Estimated by a model fitted to DFT

Crystal, Space group, System, Theory, Remark, Result
GaP, -, Sr_Ga-Te_P complex, estimated HSE, -, "pair binding energy (Fermi level at the conduction band minimum, energy cost of separating the pair) 0.43 eV"
monoclinic ZrO2, P21/c, interstitial F next to interstitial Ni, surrogate HSE, shallow levels aren't counted, transition level ε(3+/2+) measured down from the CBM 4.56 eV
4H-SiC, "P63mc, no. 186", Re_C-Cl_i complex, ML-predicted HSE, -, "pair binding energy ((Re_C-Cl_i)⁻ from Re_C⁰ + Cl_i⁻, energy cost of separating the pair) 1.1 eV"
o-HfO2, "Pca21, no. 29", Cd_Hf-O_i complex, estimated HSE, shallow levels aren't counted, transition level ε(0/2-) measured from the VBM 1.54 eV
AlAs, -, "interstitial Ge (Ge_i) diffusion, q=+2", ML-estimated r²SCAN, -, migration barrier 1.32 eV
orthorhombic Si2N2O, "Cmc21, no. 36", S_N-Zr_Si complex, surrogate HSE, shallow levels aren't counted, transition level ε(+/-) measured from the VBM 4.56 eV
h-BN, -, C_B-Mn_B complex, estimated HSE, shallow levels aren't counted, transition level ε(0/-) measured from the VBM 4.62 eV
monoclinic InGaZnO4, "P2/m, no. 10", "P_O-O_i complex, alloy in an ordered configuration", ML-HSE, -, "pair binding energy (neutral pair from neutral constituents, energy cost of separating the pair) 1.12 eV"
zinc-blende GaAs, F-43m, B on Ga's site next to Ni on Ga's site, estimated HSE, -, "pair binding energy (Fermi level at the valence band maximum, energy cost of separating the pair) -0.01 eV"
cubic diamond (C), -, Sn_C-F_i complex, surrogate HSE, -, "pair binding energy (neutral pair from neutral constituents, energy cost of separating the pair) 1.04 eV"
Ge, -, Ga_Ge-Zn_Ge complex, ML-predicted HSE, -, "pair binding energy ((Ga_Ge-Zn_Ge)⁻ from Ga_Ge⁻ + Zn_Ge²⁻ + 2 h⁺, energy cost of separating the pair) -0.11 eV"
wurtzite ZnO, P63mc, As on O's site next to As on O's site, ML-HSE, -, "pair binding energy ((As_O-As_O)³⁺ from As_O⁺ + As_O²⁺, energy cost of separating the pair) 1.82 eV"
tetragonal GeO2, "P42/mnm, no. 136", "interstitial W (W_i) diffusion, rutile, q=+1", ML-predicted r²SCAN, -, migration barrier 1.86 eV
c-In2O3, -, P_In-W_In complex, ML-estimated HSE, shallow levels aren't counted, transition level ε(5+/3+) measured from the VBM 1.61 eV
ceria (CeO2), Fm-3m, Fe on Ce's site next to P on O's site, ML-estimated HSE, shallow levels aren't counted, transition level ε(3+/+) measured from the VBM 2.01 eV
beta-Ga2O3, -, Hf_Ga-Hf_Ga complex, ML-HSE, -, "pair binding energy ((Hf_Ga-Hf_Ga)²⁺ from Hf_Ga⁺ + Hf_Ga⁺, energy cost of separating the pair) -0.32 eV"
α-Al2O3, "R-3c, no. 167", Al_O-Li_i complex, ML-HSE, -, "pair binding energy (Fermi level at the valence band maximum, energy cost of separating the pair) -1.5 eV"
zinc-blende Si0.5Ge0.5, -, "V_Ge-Li_i complex, alloy in an ordered configuration", estimated HSE, shallow levels aren't counted, transition level ε(+/0) measured from the VBM 0.09 eV
A-type La2O3, -, Ba_La-O_i complex, estimated HSE, shallow levels aren't counted, transition level ε(+/-) measured from the VBM 0.99 eV
Si, -, "Se–vacancy pair moving on the Si sublattice, q=-2", surrogate r²SCAN, -, migration barrier 1.9 eV
monoclinic ordered Hf0.5Zr0.5O2, "Pc, no. 7", "Be_Zr-W_Hf complex, alloy in an ordered configuration", ML-estimated HSE, -, "pair binding energy (neutral pair from neutral constituents, energy cost of separating the pair) 5.13 eV"
β-Si3N4, -, La_Si-Mg_Si complex, surrogate HSE, shallow levels aren't counted, transition level ε(0/-) measured down from the CBM 4.56 eV
orthorhombic YF3, "Pnma, no. 62", "interstitial Se (Se_i) diffusion, orthorhombic, q=0", ML-HSE, -, migration barrier 0.62 eV
ZnS, F-43m, "N migration by the vacancy mechanism, zinc-blende, on S's site, paired with a vacancy of S, charge +1", estimated HSE, -, migration barrier 2.1 eV
BeO, P63mc, "Sb migration by the interstitial mechanism, wurtzite, charge +5", ML-estimated HSE, -, migration barrier 4.11 eV
cubic CaF2, -, Ca-site Ge next to the vanadium interstitial, ML-HSE, shallow levels aren't counted, transition level ε(4+/2+) measured from the VBM 3.85 eV
wurtzite GaN, P63mc, Zr on Ga's site next to interstitial Be, ML-estimated HSE, shallow levels aren't counted, transition level ε(3+/+) measured from the VBM 2.81 eV
zircon-type HfSiO4, -, Re_Hf-W_Hf complex, ML-predicted HSE, -, "pair binding energy ((Re_Hf-W_Hf)⁻ from Re_Hf⁻ + W_Hf⁰, energy cost of separating the pair) 0.67 eV"
Pt, -, Lu–vacancy pair moving on the Pt sublattice, ML-predicted r²SCAN, -, migration barrier 1.85 eV
α-quartz SiO2, -, P_Si-Be_i complex, ML-HSE, -, "pair binding energy ((P_Si-Be_i)⁺ from P_Si⁺ + Be_i⁰, energy cost of separating the pair) 2.22 eV"
cubic BAs, "F-43m, no. 216", Si_As-Cu_i complex, ML-HSE, -, "pair binding energy ((Si_As-Cu_i)⁰ from Si_As⁻ + Cu_i⁺, energy cost of separating the pair) 0.84 eV"
tetragonal TiO2, "P42/mnm, no. 136", "As–vacancy pair moving on the O sublattice, rutile, q=+1", ML-estimated HSE, -, migration barrier 1.91 eV